Surrogate-model predictions

{"formula": "cubic BN", "case": "interstitial Co atom [+1]", "xc": "ML-predicted HSE06", "rate-limiting migration barrier [eV]": 1.79}
{"formula": "ferroelectric orthorhombic HfO2", "case": "nearest-neighbour pair of K at an interstitial site and substitutional Sc on the Hf site", "xc": "surrogate HSE06", "binding energy (attraction positive) for Sc_Hf(0) + K_i(+1) → Sc_Hf–K_i(+1) [eV]": 0.32}
{"formula": "bulk 2H-WS2", "case": "Ta substituting for W in the first coordination shell of substitutional Ga on the W site", "xc": "ML-estimated HSE06", "remark": "shallow levels aren't counted", "E_C − ε(-2/-3) [eV]": 0.47}
{"formula": "monoclinic ZrO2", "sg": "P21/c", "case": "B atom occupying a Zr site paired with interstitial K", "xc": "ML-estimated HSE06", "remark": "shallow levels aren't counted", "ε(+2/+1) referenced to the valence band edge [eV]": 0.52}
{"formula": "germanium", "case": "N_Ge substitution paired with interstitial Li", "xc": "estimated HSE06", "binding energy with the Fermi level at the valence band's top [eV]": 0.3}
{"formula": "low quartz (SiO2)", "case": "Na on Si's site next to P on Si's site", "xc": "ML-HSE06", "remark": "shallow levels aren't counted", "ε(-1/-2) above the valence band maximum [eV]": 3.31}
{"formula": "diamond (C)", "case": "C at an interstitial site and one Mn atom in an interstitial position side by side", "xc": "ML-predicted HSE06", "binding energy evaluated at the conduction band's bottom [eV]": 5.38}
{"formula": "GaP", "sg": "F-43m", "case": "interstitial Mo in the +2 charge state, zinc-blende", "xc": "ML-predicted r2SCAN", "migration energy [eV]": 1.29}
{"formula": "silicon", "case": "interstitial O as a nearest neighbour of one Be atom in place of a host Si atom", "xc": "surrogate HSE06", "remark": "shallow levels aren't counted", "location of ε(0/-1) above the valence band edge [eV]": 0.19}
{"formula": "InGaZnO4", "sg": "P2/m", "case": "Sc_Ga-Y_Ga pair, an ordered alloy", "xc": "surrogate HSE06", "neutral-state association energy [eV]": 0.05}
{"formula": "3C-SiC", "case": "interstitial Mn adjacent to C on the Si sublattice", "xc": "ML-HSE06", "remark": "shallow levels aren't counted", "+1/0 level, VBM-referenced [eV]": 1.98}
{"formula": "bulk 2H-MoS2", "case": "vacant Mo site directly beside a single N atom replacing S", "xc": "estimated HSE06", "remark": "shallow levels aren't counted", "location of ε(-2/-3) above the valence band edge [eV]": 1.27}
{"formula": "α-Al2O3", "case": "Ga_Al-Sn_Al pair", "xc": "ML-HSE06", "binding energy (positive if they attract) (Ga_Al(-2) + Sn_Al(-1) → Ga_Al–Sn_Al(-3)) [eV]": -0.22}
{"formula": "antiferrodistortive SrTiO3", "case": "Ga_Sr substitution next to a Ti atom occupying an O site", "xc": "estimated HSE06", "remark": "shallow levels aren't counted", "ε(+5/+3) referenced to the valence band edge [eV]": 2.49}
{"formula": "wurtzite ZnO", "sg": "P63mc", "case": "La_Zn substitutional defect paired with substitutional Re on the Zn site at nearest-neighbour distance", "xc": "ML-predicted HSE06", "binding energy (positive if they attract) (La_Zn(+1) + Re_Zn(+2) → La_Zn–Re_Zn(+3)) [eV]": -0.7}
{"formula": "wurtzite AlN", "case": "Li_i interstitial beside Ga replacing an Al atom", "xc": "surrogate HSE06", "energy gain upon Ga_Al(0) + Li_i(-1) → Ga_Al–Li_i(-1) [eV]": 0.59}